crystal	symmetry	theory	remark	result
Im-3 IrAs3(110) on Cmcm YGe3(001)	-	ML-r²SCAN+rVV10	this method failed a lab check	work of separation 1.97 J/m²
MgSe	P6_222, No. 180	ML-r²SCAN+rVV10	-	mean lattice thermal conductivity with one isotope of each element at 300 K by the Boltzmann equation in r2SCAN 5.7 W/(m K)